# ML estimates for materials that may not exist

- Ti49Zr20B31 amorphous alloy: ML-DFT-r2SCAN (remark: a learned potential made the glass) formation energy per atom -0.2 eV per atom
- a-Ge14Sb9Te53Se24: ML-r2SCAN+rVV10 (remark: a learned potential made the glass) formation energy per atom 0.0 eV per atom
- a-Y0.41Si0.32Al0.27O0.276N0.923: ML-r2SCAN+rVV10 (remark: a learned potential made the glass) formation energy per atom -1.9 eV per atom
- a-(SiO2)0.52(TeO2)0.48: ML-r2SCAN+rVV10 (remark: a learned potential made the glass) formation energy per atom -2.0 eV per atom